Neural-network predictions for real and hypothetical materials:

| formula | space group | method | linear spin-splitting coefficient of the conduction band [eV Å] |
|---|---|---|---|
| strontium gallium aluminum oxide Sr2GaAlO5 | Cmc2_1 | ML-r2SCAN with spin–orbit coupling | 0.069 |